ML estimates for known or invented materials (not calculations).

Within ML-r2SCAN, Sr3Ac3MnAl (space group R-3m) is found to have a B of 22 GPa.
Within ML-r²SCAN+rVV10, LaNbSb2 (space group R-3m) is found to have a B of 81 GPa.
Al2Ir9Zn (space group P4/mmm) was studied in ML-r2SCAN, where its B equals 292 GPa.
Ag13Zn2 (space group C2/m) was studied in ML-r2SCAN, where its B equals 104 GPa.